# Learned estimates of DFT results (not first-principles results)

When Y₆O₅F₈ (space group #21) is calculated with ML-r²SCAN, the high-frequency dielectric constant ε∞ is 3.01.
We ran ML-r2SCAN+rVV10 on glassy Sb₄₈Se₄₁S₁₁ (remark: a learned potential made the glass) and found that its ρ is 5.17 g cm⁻³.
When amorphous Hf70Ta19Zr11 oxide is calculated with ML-r2SCAN+rVV10 (remark: a learned potential made the glass), the ρ is 8.81 g cm⁻³.
We ran ML-r²SCAN on Mn₃TaC (space group #221) and found that its bulk modulus K is 231 GPa.
We ran ML-r²SCAN on the (110) surface of Zn2Si2PAs3 (space group C2) and found that its ionization energy is 5.24 eV.
When glassy 79.1TiO₂·9.6Ta₂O₅·7.9ZrO₂·3.4Al₂O₃ is calculated with ML-r²SCAN (remark: a learned potential made the glass), the static relative permittivity εr is 26.3.
We ran ML-r2SCAN with HSE06 band edges on Zn on Ba's site in Ba2ZnGe2O7 (space group C2/c) (remark: further charges may be stable) and found that its (0/−) CTL above the VBM is 4.37 eV.
We ran ML-r²SCAN on the (010) facet of CuBa₁₅O₄F₂₄ (space group #8) and found that its surface energy σ is 0.47 J m⁻².
When RhCa₂Si (space group #181) is calculated with ML-r²SCAN, the shear modulus of elasticity is 25.1 GPa.
When NbLa₃S₇ (space group #19) (at 300 K) is calculated with ML-r2SCAN+U, the κ_lat without phonon-isotope scattering is 1.29 W/mK.
We ran ML-r2SCAN+U on HfCrSr₂O₆ (space group #87) and found that its shear modulus of elasticity is 101 GPa.
We ran ML-r2SCAN+rVV10 on Ru₂Mn (space group #227) and found that its shear modulus of elasticity is 98 GPa.
When Rh(111) on a Nb₂C(011̄2) (anti-CdI2 structure) substrate is calculated with ML-r2SCAN+rVV10 (remark: this method failed a lab check), the interfacial cleavage energy is 4.51 J m⁻².
We ran ML-r²SCAN on the (110) surface of WMoFeB2 (space group Imm2) and found that its surface energy σ is 3.35 J m⁻².
We ran ML-r2SCAN+rVV10 with HSE06 band edges on single-layer InSe/NiTe₂ (remark: this method failed a lab check) and found that its n-SBH is 0.55 eV.
When the (010) facet of iron antimonate (FeSbO₄) (space group #13) is calculated with ML-r²SCAN, the ionization energy is 7.15 eV.
When the BaTiO₃–LaY₀.₂₅Al₀.₇₅O₃ heterointerface, (001) orientation, at the in-plane lattice constant of CaZr₀.₅Ge₀.₅O₃ is calculated with an ML model of a dielectric-dependent hybrid+SOC (remark: this method failed a lab check), the valence band discontinuity ΔEv (positive if higher in BaTiO₃) is 0.27 eV.
When WTe₂SO₁₂ (space group #165) is calculated with ML-r²SCAN, the high-frequency dielectric constant ε∞ is 4.98.
When Hf₃Al₄SiPdC (space group #166) is calculated with ML-r²SCAN, the ΔHf is -0.67 eV/atom.
We ran ML-r2SCAN with HSE06 band edges on Li on Ca's site in Li2CaSiO4 (space group I-42m) (remark: further charges may be stable) and found that its (0/−) CTL above the VBM is 1.47 eV.
We ran ML-r2SCAN+rVV10 on SnAs4Se8 (space group F-43m) and found that its mh* is 0.72 m₀.
When YZr3 (space group P63/mmc) is calculated with ML-r²SCAN, the estimated band gap is 0.00 eV.
We ran ML-r2SCAN+rVV10 on the (101̄0) facet of LaCa₃Sb₃ (space group #161) and found that its surface energy σ is 0.94 J m⁻².
When the (210) surface of Rh5Sn (space group Pm-3m) is calculated with ML-r²SCAN, the work function is 4.65 eV.